Sr3GaAl3 in C2/m by ML-r²SCAN => ΔH_f -0.31 eV atom⁻¹
TaRuRhZn in F-43m by ML-r²SCAN => ΔH_f -0.59 eV atom⁻¹
KCoIn4 in Pmma by ML-r²SCAN+rVV10 => ΔH_f -0.08 eV atom⁻¹
Cs3AlTe3 in P21/c by ML-r²SCAN => ΔH_f -1.17 eV atom⁻¹